* orthorhombic LiGdCo2P2 (space group #25), (011) slab: ML-RPBE sulfur adsorption energy calculated with the RPBE functional -1.92 eV
* orthorhombic ScWMo3 (space group #63), (010) slab: an ML model of the study of adsorption in HSE06 (starting from r2SCAN's structures) E_ad of O using HSE06 -2.39 eV
* orthorhombic Cs2PtSe2 (space group #71), (013) slab: ML-RPBE hydrogen adsorption energy calculated with the RPBE functional 0.43 eV
* orthorhombic Y6FeAs2 (space group #26), (110) slab: ML-DFT (r2SCAN) C adsorption energy (r2SCAN) 1.18 eV
* YRh2Si2 (space group I4/mmm), (103) surface: ML-RPBE nitrogen adsorption energy calculated with the RPBE functional -0.57 eV
* trigonal Ni2Pt2Ge (space group #164), (0001) slab: ML-RPBE RPBE E_ad(CH3) 1.13 eV
* monoclinic ordered Ta0.5Nb2.5N2 (space group #12), (11-2) slab: ML-DFT (r2SCAN) S adsorption energy (r2SCAN) -3.68 eV
* rhombohedral Fe4WRh4N (space group #166), (01-15) slab: ML-BEEF-vdW, on RPBE's structures energy of adsorption E_ad of hydrogen at the BEEF-vdW level -0.59 eV
* trigonal Ta9V3Ni8Ge4 (space group #143), (01-11) slab: ML-RPBE chlorine adsorption energy calculated with the RPBE functional -2.23 eV
* tetragonal SnPd3Cr2 (space group #123), (110) slab: an ML model of the study of adsorption in HSE06+D4 (starting from r2SCAN's structures) adsorption energy ΔE_H calculated with HSE06+D4 -0.62 eV
* tetragonal MnFe5SiP (space group #123), (221) slab: ML-RPBE nitrogen adsorption energy calculated with the RPBE functional -0.76 eV
* orthorhombic LaAgSnTe3 (space group #63), (010) slab: ML-DFT (r2SCAN) S adsorption energy (r2SCAN) 0.25 eV
* monoclinic magnesium pyrovanadate (space group #12), (10-1) slab: ML-DFT (r2SCAN) H adsorption energy (r2SCAN) -0.54 eV
* PdSb3 (space group Fmm2), (101) surface: ML-RPBE RPBE E_ad(OH) 0.44 eV
* tetragonal YCo2Sn2 (space group #129), (101) slab: ML-DFT (r2SCAN) C adsorption energy (r2SCAN) 2.20 eV
* rhombohedral Zr2Co2Se3Al7 (space group #160), (01-18) slab: ML-RPBE hydrogen adsorption energy calculated with the RPBE functional -0.53 eV
* tetragonal Co5Au4 (space group #139), (301) slab: ML-RPBE nitrogen adsorption energy calculated with the RPBE functional 0.45 eV
* ZrTi (space group Pmma), (011) surface: ML-RPBE oxygen adsorption energy calculated with the RPBE functional -3.24 eV
* tetragonal Mg2FeAu (space group #123), (201) slab: ML-DFT (r2SCAN) Cl adsorption energy (r2SCAN) -2.09 eV
* orthorhombic TmNiAs4 (space group #63), (112) slab: ML-DFT (r2SCAN) r²SCAN adsorption energy of CO -1.33 eV
* SrPdAgSi2 (space group I-4m2), (116) surface: ML-RPBE hydrogen adsorption energy calculated with the RPBE functional -0.28 eV
* ScRuZn (space group P-62m), (11-20) surface: ML-DFT (r2SCAN) H adsorption energy (r2SCAN) -0.97 eV
* Ca2InC (space group P63/mmc), (0001) surface: ML-RPBE nitrogen adsorption energy calculated with the RPBE functional -0.40 eV
* cubic FeBe3 (space group #221), (111) slab: ML-RPBE sulfur adsorption energy calculated with the RPBE functional -1.93 eV